For comparison, In2Te0.3Se2.7 has an ML-estimated band gap of 1.2 eV.
For comparison, AlOI has an ML-estimated band gap of 5.0 eV.